Task: estimate the ML model of the study of adsorption in HSE06 (starting from r²SCAN's structures) result for a (010)-oriented Au₅Sc₃ surface (Cmcm, No. 63).
Answer: ΔE_ads(NH₃) at the HSE06 level -0.98 eV

Q: What does ML-r2SCAN meta-GGA give for MgLiP (F4̄3m, No. 216) (temperature: 300)?
A: The isotope-pure κph at T = 300 K, averaged over directions (BTE, r2SCAN) is 12.4 W/m·K.

Task: estimate the ML-r²SCAN+rVV10 result for glassy Hf₀.₇₁Al₀.₂₉O₀.₈₅₁N₀.₆₆₉ (remark: a learned potential made the glass).
Answer: modulus of elasticity in tension 167 GPa

Q: What does ML-r2SCAN meta-GGA give for glassy 30.9Y₂O₃–52.9ZrO₂–16.2Al₂O₃ (mol%) (remark: a learned potential made the glass)?
A: The static dielectric constant is 18.6.

Task: estimate the ML-r2SCAN meta-GGA result for BiInPt₂Hf₂ (I4̄2d, No. 122).
Answer: hole mass 0.69 m₀

Q: What does ML-r2SCAN meta-GGA give for RuNaRb₂F₆ (Fm3̄m, No. 225)?
A: The hole mass is 20.5 m₀.

Q: What does ML-r2SCAN meta-GGA give for a (001)-oriented IrLa₂ surface (Pnma, No. 62)?
A: The E_vac − EF is 2.49 eV.

Q: What does ML-r2SCAN meta-GGA give for amorphous Si77La23 oxynitride with 46% N (remark: a learned potential made the glass)?
A: The static dielectric constant is 11.2.

Q: What does ML-r²SCAN+rVV10 give for VKFrS₃ (C2/m, No. 12)?
A: The CBM effective mass is 3.8 m₀.

Task: estimate the ML-r²SCAN+rVV10 result for BaMg2Sb2 (I4/mmm).
Answer: hole mass 0.40 m₀

Q: What does ML-r2SCAN meta-GGA give for TaNi2Ga on GaN(10-10)?
A: The interfacial energy per unit area (γ_int) is 1.41 J/m².

Task: estimate the ML-r²SCAN+rVV10 with HSE06 band edges result for La on Ge's site in La3LiGeSe7 (P63) (in the growth that favours it most) (remark: further charges may be stable).
Answer: formation energy for EF in the middle of the band gap 2.10 eV